Properties predicted by machine learning for materials that may not exist (not simulated directly).

## PdH on Si(111), with segregated Pt
ML-r2SCAN with HSE06 band edges results
remark: this method failed a lab check
n-type SBH: 0.6 eV

## non-crystalline B0.3Si0.27K0.26Al0.17O1.375
ML-r2SCAN+rVV10 results
remark: a learned potential made the glass
tensile modulus: 36 GPa

## Th5Ge6 in Cmmm, no. 65, Ge interstitial migration, path: the easiest
ML-r2SCAN on a learned potential's paths results
migration barrier: 0.5 eV

## non-crystalline Y0.81Bi0.19O1.5
ML-r²SCAN results
remark: a learned potential made the glass
static relative permittivity: 20

## BaMg2(AsO4)2 in P2_1/c, no. 14, Mg antisite on the Ba site (Mg_Ba), in the growth limit that most favours this defect
ML-r2SCAN with HSE06 band edges results
remark: further charges may be stable
defect formation energy at mid-gap: 1.7 eV

## DyIr2Sn(110) in Fm-3m, no. 225
ML-r²SCAN results
surface energy per unit area: 1.0 J/m2

## Gd8Lu7YO24 in P-1, no. 2
ML-r²SCAN results
static ε_r: 20

## Na4Ca6LaGaN3 in P-1
ML-r²SCAN results
estimated energy gap: 0.0 eV

## Sc5Mg4Ni(103) in P4/mmm, no. 123
ML-r²SCAN results
surface energy per unit area: 1.2 J/m2

## In0.5625Al0.25Ga0.1875As/In0.6875Al0.3125P heterojunction, coherently strained to (001)-oriented InAs
ML-HSE06+SOC results
remark: this method failed a lab check
band offset CBM(In0.6875Al0.3125P) − CBM(In0.5625Al0.25Ga0.1875As): 0.5 eV

## amorphous Ni52Bi26Hf12Te10 oxide
ML-r2SCAN+rVV10 results
remark: a learned potential made the glass
mass per unit volume: 7.4 g/cm³

## RbNaS in P4/nmm, Sc on S's site, in the growth that favours it most
ML-r2SCAN+rVV10 with HSE06 band edges results
remark: further charges may be stable
defect formation energy at mid-gap: 2.2 eV